Output of a DFT surrogate for known or invented materials.

AgV2S3 (C2/m) / ML-HSE06 hybrid DFT / estimated band gap E_g: 0.80 eV
Be5SeS4 (I-4m2, #119) / ML-HSE06 hybrid DFT / estimated band gap E_g: 3.68 eV
Zn11Mg3O14 (P-1, #2) / ML-HSE06 hybrid DFT / estimated band gap E_g: 3.01 eV
CuAgPd2 (I-4m2) / ML-HSE06 hybrid DFT / estimated band gap E_g: 0.00 eV